Machine-learning estimates, not calculations

{"formula": "magnesium(0001) grown on SrZn2As2(10-11)", "xc": "estimated r²SCAN+rVV10", "remark": "this method failed a lab check: work of separation", "ideal work of separation (W_sep) [J/m2]": 0.69}
{"formula": "Fd-3m LaRu2(110) on Fm-3m GeTe(110)", "xc": "estimated r²SCAN+rVV10", "remark": "this method failed a lab check: work of separation", "ideal work of separation (W_sep) [J/m2]": 2.7}
{"formula": "thorium monotelluride (110) grown on PdHg(110)", "xc": "estimated r²SCAN+rVV10", "ideal work of separation (W_sep) [J/m2]": 1.88}
{"formula": "film of copper(001) on nickel germanide (111)", "xc": "estimated r²SCAN+rVV10", "remark": "this method has passed no lab check, and failed one on pairs that react", "separation work [J/m2]": 2.71}
{"formula": "InGaO3(0001) grown on barium orthovanadate (0001)", "xc": "estimated r²SCAN+rVV10", "ideal work of separation (W_sep) [J/m2]": 0.62}
{"formula": "RbLuSe2(0001) grown on copper indium diselenide (110)", "xc": "estimated r²SCAN+rVV10", "ideal work of separation (W_sep) [J/m2]": 0.28}
{"formula": "rhodium(110) grown on zinc metasilicate (100)", "xc": "estimated r²SCAN+rVV10", "remark": "this method failed a lab check: work of separation", "ideal work of separation (W_sep) [J/m2]": 1.77}
{"formula": "TiGa3(001) grown on dicobalt boride (211)", "xc": "estimated r²SCAN+rVV10", "ideal work of separation (W_sep) [J/m2]": 3.85}
{"formula": "fcc cobalt(100) grown on manganese arsenide (10-10)", "xc": "estimated r²SCAN+rVV10", "ideal work of separation (W_sep) [J/m2]": 2.75}
{"formula": "Ru5Si3(100) grown on sodium chloride (100)", "xc": "estimated r²SCAN+rVV10", "remark": "this method failed a lab check: work of separation", "ideal work of separation (W_sep) [J/m2]": 0.63}
{"formula": "film of gold(111) on 4H-structured silicon carbide (10−10)", "xc": "estimated r²SCAN+rVV10", "remark": "this method failed its lab check", "separation work [J/m2]": 2.53}
{"formula": "TiRe(110) grown on VTc(111)", "xc": "estimated r²SCAN+rVV10", "ideal work of separation (W_sep) [J/m2]": 5.02}
{"formula": "Pm-3m YPd3(111) on Fm-3m HoAs(100)", "xc": "estimated r²SCAN+rVV10", "ideal work of separation (W_sep) [J/m2]": 2}
{"formula": "Im-3m Nb(110) on P-1 CaGe2O5(010)", "xc": "estimated r²SCAN+rVV10", "remark": "this method failed a lab check: work of separation", "ideal work of separation (W_sep) [J/m2]": 2.5}
{"formula": "P63/mmc RhTe(10-10) on I-42d CdSnP2(100)", "xc": "estimated r²SCAN+rVV10", "remark": "this method failed a lab check: work of separation", "ideal work of separation (W_sep) [J/m2]": 1.14}
{"formula": "copper monotelluride (001) grown on tantalum dioxide (110)", "xc": "estimated r²SCAN+rVV10", "ideal work of separation (W_sep) [J/m2]": 0.45}
{"formula": "PtCoO2(0001) grown on nickel(110)", "xc": "estimated r²SCAN+rVV10", "ideal work of separation (W_sep) [J/m2]": 5.56}
{"formula": "dihafnium silicide (001) grown on hafnium nitride (100)", "xc": "estimated r²SCAN+rVV10", "ideal work of separation (W_sep) [J/m2]": 3.37}
{"formula": "gold(111) grown on niobium-germanium(110)", "xc": "estimated r²SCAN+rVV10", "ideal work of separation (W_sep) [J/m2]": 3.9}
{"formula": "SrAg5(11-21) grown on PtSb(10-10)", "xc": "estimated r²SCAN+rVV10", "ideal work of separation (W_sep) [J/m2]": 1.5}
{"formula": "film of palladium(111) on osmium diboride (110)", "xc": "estimated r²SCAN+rVV10", "remark": "this method has passed no lab check, and failed one on pairs that react", "separation work [J/m2]": 3.91}
{"formula": "hexagonal cadmium sulfide (0001)A grown on indium monoselenide (0001) (P6_3/mmc)", "xc": "estimated r²SCAN+rVV10", "ideal work of separation (W_sep) [J/m2]": 0.27}
{"formula": "P4/nmm ZrSiSe(001) on P6222 NbGe2(0001)", "xc": "estimated r²SCAN+rVV10", "ideal work of separation (W_sep) [J/m2]": 0.91}
{"formula": "cadmium(10-11) grown on nickel ditelluride (0001)", "xc": "estimated r²SCAN+rVV10", "ideal work of separation (W_sep) [J/m2]": 0.89}